Read every value below as a machine-learned estimate of what the stated method would give, not as a calculation or measurement. Some random noise has been added.

In this work, the segregation energy per atom (most stable interface position minus a position inside the semiconductor) for interstitial Cl at the junction of amorphous Nb0.9Ti0.1O2.45 and SiGe(001) (remark: an idealized interface; a learned potential made the glass) at the ML-estimated r2SCAN level is about -5.1 eV.
For an interstitial B atom at the boundary between Si(110) and a film of CaSi (CrB type) (remark: an idealized interface), we find the ML-estimated r2SCAN dopant segregation energy to be about -1.3 eV.
Next is Mo occupying one Al site immediately neighbouring a single Mg atom replacing Al in zinc-blende AlAs, where ML-estimated HSE06 puts the pair dissociation energy (energy needed to split the neutral pair into isolated neutral defects) at 0.9 eV.
For a system consisting of the Os/Si(111) interface with the S_Si substitutional defect (remark: an idealized interface), the ML-estimated r2SCAN dopant segregation energy (positive if the dopant prefers the semiconductor interior to every interface site) is about -2.4 eV.
According to ML-estimated HSE06, the binding energy (neutral pair relative to its separate neutral parts, positive if bound) for the Se_Si substitutional defect next to the B interstitial in SiGe, ordered as zinc blende (the real alloy is random) equals 1.0 eV.
The interface segregation energy (referenced to the dopant inside the semiconductor, negative if the best interface site attracts it) that ML-estimated r2SCAN assigns to the Er/SiGe(001) heterointerface hosting the Au interstitial (remark: an idealized interface) is about -3.5 eV.
In ML-estimated r2SCAN+rVV10, the relaxed film-substrate work of separation associated with Pd(001) bonded to C-ended WC(0001) (tungsten carbide structure) with F impurities at 5.7e14 cm⁻² in between (remark: this method has passed no lab check, and failed one on pairs that react) is 1.8 J/m².
ML-estimated r2SCAN | Hf (hcp) on SiGe(001) with Ga on a host lattice site at the interface (remark: an idealized interface) | interface segregation energy (referenced to the dopant inside the semiconductor, negative if the best interface site attracts it) | -0.7 eV
Entry for an interface holding 1.2e15 atoms/cm² of Zr between AgMg(110) and ScB2(10-11) (aluminium diboride structure) (remark: not checked against measurements): ML-estimated r2SCAN work of separation after relaxation = 2.13 J/m2.
Method: ML-estimated HSE06; property: pairing energy (isolated neutral defects minus neutral pair, positive if bound); structure: SiGe (F-43m) containing one S atom in an interstitial position and a single Se atom replacing Si as nearest neighbours; value: 1.2 eV.
ML-estimated r2SCAN puts the work of separation (relaxed, with the impurity staying on whichever surface gives the lower energy) for the Nb(110)/rock salt-type LiF(110) interface after the addition of a sheet density of 6.0e14 F atoms per cm² (remark: not checked against measurements) at 0.4 J/m2.
Question: For a single Sb atom replacing O next to P at a site normally held by Sn in SnO2, what is the pair binding energy (energy of the isolated neutral defects minus that of the neutral pair) in ML-estimated HSE06? Answer: about 2.72 eV.
If ML-estimated r2SCAN is used for TiN(001) in contact with CoSi(110) (FeSi structure) across an interface containing Cl impurities at 1.2e15 cm⁻² (remark: not checked against measurements), the resulting relaxed work of separation (impurity left on the energetically preferred surface) is 0.93 J/m².
Note on an interface holding Cl at an areal density of 6.6 nm^-2 between Ag(111) and Zr-ended ZrB2(0001) (aluminium diboride structure) (remark: not checked against measurements): impurity-modified work of separation with ML-estimated r2SCAN is 0.36 J/m2.
With the ML-estimated r2SCAN functional, the dopant segregation energy (positive if the dopant prefers the semiconductor interior to every interface site) for a single Al interstitial at the junction of V3Ge and SiGe(110) (remark: an idealized interface) works out to about -2.6 eV.
Question: For the 1NN complex of the S_i defect with Fe at a site normally held by Si in Si (remark: all defects neutral), what is the binding energy in ML-estimated HSE06? Answer: 1.39 eV.
